Estimated by a model fitted to DFT

formula; theory; remark; work of separation [J/m^2]
Fm-3m Pb (100) covered by Fm-3m TbTe (100); estimated r2SCAN+rVV10; -; 0.74
Fd-3m HfW2(111) on Cmc21 Si2N2O(100); estimated r2SCAN+rVV10; this method failed a lab check: work of separation; 3.98
P2/c YTaO4 (001) covered by Im-3m Nb (110); estimated r2SCAN+rVV10; this method failed a lab check: work of separation; 1.99
Cmc21 Cs2Se3 (110) covered by I4/m Ga2Te5 (100); estimated r2SCAN+rVV10; -; 0.53